Neural-network predictions (not calculations):

When Zr2CaO5 [Cc] is calculated with ML-r²SCAN, the modulus of rigidity is 67 GPa. When Zn-site Sc in zinc silicon phosphide (ZnSiP2) [I-42d] is calculated with ML-HSE (remark: further charges may be stable), the (+1/0) defect level above the top of the valence band is 1.63 eV. When diamond(111) covered by Sc5Sn3 is calculated with ML-r2SCAN with HSE06 band edges (remark: this method failed a lab check), the φBn is 4.00 eV. When non-crystalline 71.8SiO2·28.2Sc2O3 is calculated with ML-r²SCAN (remark: a learned potential made the glass), the energy of formation is -3.22 eV atom⁻¹. We ran ML-r2SCAN+U on CrMgP2O8F2 [P-1] (remark: without LO-TO splitting) and found that its highest-frequency Γ mode without LO–TO splitting is 1145 cm⁻¹. We ran ML-r²SCAN on SnPd4Si3 [Pm] and found that its predicted energy band gap is 0.00 eV. We ran ML-r2SCAN+rVV10 on YCuSnTeSe2 [Cmcm] (remark: without LO-TO splitting) and found that its highest-frequency Γ mode without LO–TO splitting is 197 cm⁻¹. We ran ML-r²SCAN on the (201) surface of LaCa3Si2 [C2/m] and found that its workfunction is 2.53 eV. When the (20-1) surface plane of tin(IV) selenide (SnSe2) [C2/m] is calculated with ML-r²SCAN, the γ_surf is 0.10 J m⁻². We ran ML-r2SCAN+rVV10 with HSE06 band edges on P-3m1 ZrTe2(0001) on P2/c YTaO4(001), fit 2 (remark: this method failed a lab check) and found that its φBn is 2.06 eV. We ran ML-r²SCAN on the (001) surface of Ce3Zr2N4 [C2/m] and found that its workfunction is 2.96 eV. When GaSiTe3 [P-31m] is calculated with ML-r2SCAN+rVV10, the mh* is 0.51 m_0. We ran ML-r²SCAN on Pd6RhAgLi [P-31c] and found that its free-carrier plasma frequency is 4.16 eV. When the Ge0.5625Si0.4375–MgSe0.3125S0.6875 heterointerface on a (110) Ge substrate is calculated with ML-HSE06 + SOC (remark: this method failed a lab check), the barrier height for electrons going from the first layer to the second layer is 0.45 eV. We ran ML-r2SCAN with HSE06 band edges on Zn on Ca's site in Ca2ZnO3 [Pnma] (in the growth that favours it most) (remark: further charges may be stable) and found that its formation energy ΔEf with the Fermi level at the center of the bandgap is 0.71 eV. We ran ML-r2SCAN+rVV10 on the (01-13) surface plane of Ca7BaCsTe8S [P-3m1] (from the bulk band edges) and found that its IP is 4.40 eV.